A fitted model's guesses.

With ML-r2SCAN+rVV10, we obtain for amorphous 57SiO2-35BaO-8MgO (mol%) (remark: a learned potential made the glass) a density ρ of 3.79 g/cm^3. With ML-r2SCAN+rVV10, we obtain for amorphous 80Ta2O5-20Nb2O5 (mol%) (remark: a learned potential made the glass) a density ρ of 6.77 g/cm^3. With ML-r²SCAN, we obtain for Zr63Nb21Ta11W5 glass (remark: a learned potential made the glass) a density ρ of 8.25 g/cm^3. With ML-r2SCAN+rVV10, we obtain for amorphous Ta60Ge40 oxynitride with 50% N (remark: a learned potential made the glass) a density ρ of 7.39 g/cm^3. With ML-r2SCAN+rVV10, we obtain for amorphous 22.7Nb2O5-45.4HfO2-31.9TiO2 (mol%) (remark: a learned potential made the glass) a density ρ of 6.05 g/cm^3. With ML-r2SCAN+rVV10, we obtain for amorphous Hf65Mg35 oxynitride with 33% N (remark: a learned potential made the glass) a density ρ of 8.06 g/cm^3. With ML-r²SCAN, we obtain for Fe62Co33Zr5 glass (remark: a learned potential made the glass) a density ρ of 7.97 g/cm^3. With ML-r²SCAN, we obtain for amorphous Fe72Zr14Ni14 (remark: a learned potential made the glass) a density ρ of 7.66 g/cm^3. With ML-r2SCAN+rVV10, we obtain for amorphous Hf75Y13Si12 oxynitride with 20% N (remark: a learned potential made the glass) a density ρ of 8.36 g/cm^3. With ML-r²SCAN, we obtain for amorphous Co69P24Ta7 (remark: a learned potential made the glass) a density ρ of 8.97 g/cm^3. With ML-r2SCAN+rVV10, we obtain for amorphous Sn71Ga22Zn7 oxide (remark: a learned potential made the glass) a density ρ of 6.33 g/cm^3. With ML-r2SCAN+rVV10, we obtain for amorphous Pd74Si23In3 oxide (remark: a learned potential made the glass) a density ρ of 5.17 g/cm^3. With ML-r2SCAN+rVV10, we obtain for amorphous Sb40Te51Se9 (remark: a learned potential made the glass) a density ρ of 5.78 g/cm^3. With ML-r²SCAN, we obtain for W47Hf33Ni20 glass (remark: a learned potential made the glass) a density ρ of 15.49 g/cm^3. With ML-r2SCAN+rVV10, we obtain for amorphous 70.1HfO2-14.9La2O3-8MgO-6.9SiO2 (mol%) (remark: a learned potential made the glass) a density ρ of 7.84 g/cm^3. With ML-r2SCAN+rVV10, we obtain for amorphous Zr43Bi43Ti14 oxide (remark: a learned potential made the glass) a density ρ of 6.78 g/cm^3. Calculations on amorphous Zr0.5Hf0.32Mg0.18O1.635N0.123 with ML-r2SCAN+rVV10 (remark: a learned potential made the glass) yield a density ρ of 6.60 g/cm^3. With ML-r2SCAN+rVV10, we obtain for amorphous As52Sb19Te26In3 (remark: a learned potential made the glass) a density ρ of 5.53 g/cm^3. Calculations on amorphous Ga8Si26Se54Te12 with ML-r2SCAN+rVV10 (remark: a learned potential made the glass) yield a density ρ of 3.75 g/cm^3. Calculations on amorphous Si0.92Ta0.08O1.721N0.213 with ML-r2SCAN+rVV10 (remark: a learned potential made the glass) yield a density ρ of 2.80 g/cm^3. With ML-r2SCAN+rVV10, we obtain for Ga45Sn55 glass (remark: a learned potential made the glass) a density ρ of 6.05 g/cm^3. With ML-r2SCAN+rVV10, we obtain for amorphous 59.2ZrO2-18.3Ta2O5-14.1Al2O3-8.5Lu2O3 (mol%) (remark: a learned potential made the glass) a density ρ of 6.37 g/cm^3. Calculations on amorphous 69HfO2-31TiO2 (mol%) with ML-r2SCAN+rVV10 (remark: a learned potential made the glass) yield a density ρ of 7.92 g/cm^3. Calculations on amorphous Co49Zr29B11Hf11 with ML-r²SCAN (remark: a learned potential made the glass) yield a density ρ of 8.67 g/cm^3. Calculations on amorphous Al11Te89 with ML-r2SCAN+rVV10 (remark: a learned potential made the glass) yield a density ρ of 5.45 g/cm^3. Calculations on Zr63Si30Cu7 glass with ML-r²SCAN (remark: a learned potential made the glass) yield a density ρ of 5.97 g/cm^3. With ML-r2SCAN+rVV10, we obtain for amorphous 77.8HfO2-8.1Ta2O5-14.1SiO2 (mol%) (remark: a learned potential made the glass) a density ρ of 8.28 g/cm^3. Calculations on amorphous 94.2MgO-5.8Al2O3 (mol%) with ML-r2SCAN+rVV10 (remark: a learned potential made the glass) yield a density ρ of 2.95 g/cm^3. Calculations on amorphous Fe76P17Mo7 with ML-r²SCAN (remark: a learned potential made the glass) yield a density ρ of 7.43 g/cm^3. With ML-r2SCAN+rVV10, we obtain for amorphous Zn62Ga22Sn16 oxide (remark: a learned potential made the glass) a density ρ of 5.74 g/cm^3. With ML-r2SCAN+rVV10, we obtain for amorphous Al63Si25Ta12 oxide (remark: a learned potential made the glass) a density ρ of 3.68 g/cm^3. Calculations on amorphous 44.7SiO2-43.6MgO-11.7Al2O3 (mol%) with ML-r2SCAN+rVV10 (remark: a learned potential made the glass) yield a density ρ of 2.78 g/cm^3.